Estimated by a model fitted to DFT

At the surrogate r²SCAN+rVV10 level, MnSb (10-10) (P63/mmc) on IrO2 (110) (P42/mnm) shows a work of interfacial separation of 2 J/m2.

According to surrogate r²SCAN+rVV10, Hf3Si2 (100) (P4/mbm) on TaC (100) (Fm-3m) has a work of interfacial separation of 2.8 J/m2.

According to surrogate r²SCAN+rVV10, Mn2Au (001) (I4/mmm) on TaB (001) (Cmcm) has a work of interfacial separation of 4.3 J/m2.

According to surrogate r²SCAN+rVV10, P4/mmm TiAl(001) on R-3m KHoS2(10-14) (remark: this method failed a lab check: work of separation) has a work of interfacial separation of 1.8 J/m2.

At the surrogate r²SCAN+rVV10 level, HfMo2 (100) (Fd-3m) on Bi2Ru2O7 (111) (Fd-3m) shows a work of interfacial separation of 4.7 J/m2.

According to surrogate r²SCAN+rVV10, W2B (001) (I4/mcm) on TbMg (100) (Pm-3m) has a work of interfacial separation of 4.1 J/m2.

According to surrogate r²SCAN+rVV10, LaMg2 (100) (Fd-3m) on DyCl3 (001) (Cmcm) (remark: this method failed a lab check: work of separation) has a work of interfacial separation of 1.2 J/m2.

At the surrogate r²SCAN+rVV10 level, Fd-3m MgAl2O4(100) on R3m CsGeI3(11-20) shows a work of interfacial separation of 0.6 J/m2.

According to surrogate r²SCAN+rVV10, Zr3AlN (001) (Cmcm) on SiS2 (110) (Ibam) (remark: this method failed a lab check: work of separation) has a work of interfacial separation of 1.8 J/m2.

According to surrogate r²SCAN+rVV10, RbCaF3 (100) (Pm-3m) on PbF4 (001) (I4/mmm) has a work of interfacial separation of 0.5 J/m2.

According to surrogate r²SCAN+rVV10, SmSI (0001) (R-3m) on MgSiAs2 (100) (I-42d) has a work of interfacial separation of 0.3 J/m2.

According to surrogate r²SCAN+rVV10, NiTe2 (0001) (P-3m1) on SiGe (110) (F-43m) (remark: this method failed a lab check: work of separation) has a work of interfacial separation of 1 J/m2.

According to surrogate r²SCAN+rVV10, LiRhO2 (10-14) (R-3m) on KDyS2 (10-14) (R-3m) has a work of interfacial separation of 1.1 J/m2.

At the surrogate r²SCAN+rVV10 level, Sr3SiO (010) (Pnma) on Bi12GeO20 (100) (I23) shows a work of interfacial separation of 1.5 J/m2.

At the surrogate r²SCAN+rVV10 level, Fd-3m ZrW2(110) on Pm-3m Cu3Au(110) shows a work of interfacial separation of 4.6 J/m2.

At the surrogate r²SCAN+rVV10 level, NdMg2 (110) (Fd-3m) on FeSi (110) (P213) (remark: this method failed a lab check: work of separation) shows a work of interfacial separation of 3 J/m2.

According to surrogate r²SCAN+rVV10, Pnma Fe3C(010) on Cmcm NbB(001) has a work of interfacial separation of 5.2 J/m2.

According to surrogate r²SCAN+rVV10, HoTl (100) (Pm-3m) on Mg4Ta2O9 (0001) (P-3c1) (remark: this method failed a lab check: work of separation) has a work of interfacial separation of 1.7 J/m2.

At the surrogate r²SCAN+rVV10 level, K (110) (Im-3m) on Ho (10-11) (P63/mmc) shows a work of interfacial separation of 0.7 J/m2.

At the surrogate r²SCAN+rVV10 level, Mo5Si3 (100) (I4/mcm) on Ni2Si (001) (Pnma) shows a work of interfacial separation of 4.1 J/m2.

According to surrogate r²SCAN+rVV10, Nb4AlC3 (0001) (P63/mmc) on ScGe2 (010) (Cmcm) has a work of interfacial separation of 4.4 J/m2.

At the surrogate r²SCAN+rVV10 level, R-3m TlSbTe2(0001) on F-43m BP(110) shows a work of interfacial separation of 0.5 J/m2.

According to surrogate r²SCAN+rVV10, MoC (11-20) (P-6m2) on GaSe (0001) (P-6m2) (remark: this method failed a lab check: work of separation) has a work of interfacial separation of 0.7 J/m2.

At the surrogate r²SCAN+rVV10 level, Cd (10-10) (P63/mmc) on Mo2C (010) (Pbcn) shows a work of interfacial separation of 2.4 J/m2.

According to surrogate r²SCAN+rVV10, P63/mmc Tm(10-11) on P63/mmc Nb4AlC3(0001) has a work of interfacial separation of 3.3 J/m2.

According to surrogate r²SCAN+rVV10, Pm-3m NbO(100) on Fm-3m NdS(100) has a work of interfacial separation of 2.3 J/m2.

According to surrogate r²SCAN+rVV10, Ce(001) on MoC(10−10) (tungsten carbide structure) (remark: this method has passed no lab check, and failed one on pairs that react) has a work of separation (WoS) of 4.2 J/m2.

According to surrogate r²SCAN+rVV10, Pm-3m ThRh3(100) on P-4m2 Si3Ge(110) [diamond structure (100)] (remark: this method failed a lab check: work of separation) has a work of interfacial separation of 4.9 J/m2.

At the surrogate r²SCAN+rVV10 level, P41212 SiO2(001) on R-3 BaSnF6(01-12) shows a work of interfacial separation of 2.2 J/m2.

According to surrogate r²SCAN+rVV10, KBr (100) (Fm-3m) on K3AuO (100) (Pm-3m) has a work of interfacial separation of 0.2 J/m2.

At the surrogate r²SCAN+rVV10 level, P4/mmm TiAl(001) on R-3c Ti2O3(0001) shows a work of interfacial separation of 2.8 J/m2.

At the surrogate r²SCAN+rVV10 level, Ta2Se (001) (P4/nmm) on W (100) (Pm-3n) shows a work of interfacial separation of 1.6 J/m2.